Estimates, from a fitted model

# ML-estimated a lattice parameter [Å]
lithium oxide Li3O8 (space group P63/m), 4.965
B6BaGd6H2O26Si3 (space group P6mm), 9.23
Cs6Mn2O5 (space group P42/mnm), 8.28
intermetallic CeTlIn (space group P-62m), 5.337
CaGe2Pt2 (space group I4/mmm), 4.296
Rb3N (space group P63/mcm), 6.95
Pt5Co4Ni (space group Im-3m), 3.386
Ge2Ir5Sc2Si (space group P4/mbm), 8.52
CuGeAu (space group P63mc), 4.197
HgPd5 (space group P6/mmm), 4.105
zinc manganese oxide Zn0.2Mn2.8O4 (space group I41/amd), 7.07
Gd3Co29Si4I10 (space group P4/nmm), 7.34
HoNO6Sr2 (space group Fm-3m), 7.77
Cl2H4MgO4Pb2 (space group P4mm), 5.817
Pt0.93Au0.07 (space group Fm-3m), 6.32
Ce3Co1.7Fe0.3B2N3 (space group I4/mmm), 4.137
MgGe1.8N0.2 (space group P6/mmm), 6.57
iron niobium phosphide FeNbP4 (space group P6/mmm), 5.334
As4C4CuGa (space group P-43m), 7.24
intermetallic Al5CaRh (space group P4/mmm), 5.827
Li2Cs6MnH24W6O36 (space group R-3m), 9.90
vanadium gold carbide V2AuC (space group P63/mmc), 3.053
calcium niobium copper oxide Ca3Nb2CuO9 (space group P-3m1), 5.218
CeGeTl (space group P-62m), 5.474
holmium lead tin oxide Ho2Pb0.12Sn1.88O7 (space group Fd-3m), 10.75
Ni6Ge0.54P2.46 (space group P-62m), 7.55
Co0.3Mn0.7Fe2O4 (space group Fd-3m), 8.48
lanthanum palladium antimonide LaPdSb2 (space group P4/nmm), 4.495
AsAu2Pr2 (space group P4/mbm), 7.35
intermetallic Sr8Ga15.4Sn10Y20.6 (space group Pm-3n), 5.964
In4NiIrAs2 (space group R-3m), 4.893
Li6CdBr8 (space group Fm-3m), 9.10